| Formula | Functional | Interface energy per unit area [J/m^2] |
|---|---|---|
| PtIn2/SiGe(110) stack | ML-DFT-r2SCAN | 0.8 |
| Sn/GaAs(110) stack | ML-DFT-r2SCAN | 0.5 |
| Pd3B/In2AsP(001) stack | ML-DFT-r2SCAN | 0.3 |
| PdGa on 6H-SiC(000-1) | ML-DFT-r2SCAN | 1.8 |
| V2H/GaN(10-10) stack | ML-DFT-r2SCAN | 0.9 |
| TiH2 on c-BN(001) | ML-DFT-r2SCAN | 2.7 |
| HfPd3/ZnS(110) stack | ML-DFT-r2SCAN | 1.2 |
| CrB/O-terminated diamond(001) stack | ML-DFT-r2SCAN | -1.3 |
| YPd3/InAs(001) stack | ML-DFT-r2SCAN | 0.3 |
| Pd3B/AlGaSb2(110) stack | ML-DFT-r2SCAN | -0.2 |
| MgCu2/InGaAs2(001) stack | ML-DFT-r2SCAN | 0.4 |
| TiNi/Ge(001) stack | ML-DFT-r2SCAN | 0.2 |
| Ag/GaN(000-1) stack | ML-DFT-r2SCAN | 1.7 |
| Sn4As3 on α-Ga2O3(0001) | ML-DFT-r2SCAN | 1.0 |
| LaPd5/Si(001) stack, with B segregation | ML-DFT-r2SCAN | -0.7 |
| Nb3In/Si(001) stack | ML-DFT-r2SCAN | 0.3 |
| PdCu/diamond(001) stack | ML-DFT-r2SCAN | 4.2 |
| IrSi/AlGaAs2(001) stack | ML-DFT-r2SCAN | 1.4 |
| La/c-BN(110) stack | ML-DFT-r2SCAN | 1.9 |
| Pt3Sn/4H-SiC(0001) stack | ML-DFT-r2SCAN | 0.1 |
| CaPb3/4H-SiC(000-1) stack | ML-DFT-r2SCAN | 1.6 |
| Gd/N-terminated diamond(001) stack | ML-DFT-r2SCAN | 0.1 |
| VAu2/Cd2SeTe(001) stack | ML-DFT-r2SCAN | 0.6 |
| TiGa3/F-terminated diamond(110) stack | ML-DFT-r2SCAN | -3.5 |